C2GaTi4 (space group Cmcm), (130) slab by ML-DFT-r2SCAN -> r²SCAN adsorption energy of O -2.95 eV
a-Sc0.67Si0.2La0.13O1.6 by ML-DFT-r2SCAN (remark: a learned potential made the glass) -> per-atom formation energy -3.47 eV atom⁻¹
2L-GaGeTe by ML-r2SCAN+rVV10 (remark: this method failed a lab check) -> W_sep 0.251 J/m2
OPb5 (space group C2/c), (001) slab by ML-DFT-r2SCAN -> γ_surf 0.21 J/m2
Al8Ga2MgRhSi4Zn2 (space group P21/m) by ML-DFT-r2SCAN (remark: without LO-TO splitting) -> maximum zone-center phonon frequency (no LO-TO splitting) 393 cm^-1
AsLiO6Te (space group R3) by ML-r2SCAN+rVV10 -> hole mass 4.3 m₀
F4LuRb (space group P21/m) by ML-DFT-r2SCAN -> hole mass 11.5 m₀
ScHfN2 (space group P4/mmm), (110) surface by an ML model of the study of adsorption in HSE06+D4 (starting from r2SCAN's structures) -> HSE06-D4 Ead of N 0.89 eV
Fm-3m SrO(100) on Pmn21 AgCd2GaS4(110) by ML-r2SCAN+rVV10 with HSE06 band edges -> valence band offset of the film with respect to the substrate -0.38 eV
a-As0.4P0.07S0.53 by ML-DFT-r2SCAN (remark: a learned potential made the glass) -> static dielectric constant ε0 9.5
CuMgTi(PO4)3 (space group R3c), neutral O vacancy, O-rich by ML-DFT-r2SCAN -> formation energy 1.34 eV
ordered AuIn1.5Al0.5 (space group P-4m2) by ML-DFT-r2SCAN -> ħω_p 7.36 eV
Nb2SbZr (space group Cmcm) by ML-DFT-r2SCAN -> formation energy from the elements -0.44 eV atom⁻¹
thorium diphosphate (space group Pca21) by ML-DFT-r2SCAN -> high-frequency dielectric constant ε∞ 2.65
CoCuZnZr2 (space group P21/m) by ML-DFT-r2SCAN -> ħω_p 2.56 eV
orthorhombic PbBr2 (001)/rhombohedral NaTmS2 (0001) heterointerface by ML-r2SCAN+rVV10 with HSE06 band edges (remark: 4f levels left out) -> valence band offset of the film with respect to the substrate -1.08 eV
AgCu3 (space group Pmmn) by ML-DFT-r2SCAN -> incompressibility 140 GPa
amorphous Fe0.57La0.43 alloy by ML-DFT-r2SCAN (remark: a learned potential made the glass) -> energy of formation ΔEf 0.13 eV atom⁻¹
Al3Sc (111) on top of B-terminated MoB2 (0001) by ML-r2SCAN+rVV10 (remark: this method failed a lab check) -> ideal work of separation 3.13 J/m2
Ti2Sn3O10 (space group I-43d) by ML-DFT-r2SCAN -> incompressibility 168 GPa
In0.375Al0.0625Ga0.5625As/AlAs1−xSbx (x = 0.75) heterojunction, (001) orientation, at the in-plane lattice constant of In0.25Ga0.75As by ML-HSE06 + spin-orbit coupling (remark: this method failed a lab check) -> valence band offset of the first layer with respect to the second layer -0.38 eV
MgGaSiBTe4Se2 (space group P-1) by ML-r2SCAN+rVV10 -> electron effective mass 0.54 m₀
Ba2O7Si2Zn (space group P-421m) by ML-r2SCAN0 -> static relative permittivity 7.9
AgS2Tl (space group Pna21) by ML-G0W0 with spin-orbit coupling -> predicted band gap 0.51 eV
amorphous C84H16 at 2.341 g/cm³ by ML-r2SCAN+rVV10 (remark: a learned potential made the glass) -> energy of formation ΔEf 0.45 eV atom⁻¹
BiSiTe3 (space group R-3), V_{Bi}^0 center, Bi-rich growth conditions by ML-r2SCAN+rVV10 -> formation energy 1.87 eV
Pt (111)–1L-TiS3 interface by ML-r2SCAN+rVV10 with HSE06 band edges (remark: this method failed a lab check) -> electron barrier height 0.24 eV
Hf (0001)–1L-WSi2N4 interface by ML-r2SCAN+rVV10 -> rigid work of separation 0.31 J/m2
FO5SeSrV (space group Pbca), P_{O} center by ML-DFT-HSE06 (remark: further charges may be stable) -> donor level (1+/0) above Ev 2.89 eV
SmCu2Al (space group Pnma), (001) surface by ML-DFT-r2SCAN -> work function 3.53 eV
In5Ga3 (space group P63/mcm), (10-11) surface by ML-DFT-r2SCAN -> γ_surf 0.40 J/m2
Cmcm LaRh(001) on P4/nmm BaHfN2(001) by ML-r2SCAN+rVV10 with HSE06 band edges (remark: this method failed a lab check) -> electron barrier height 0.34 eV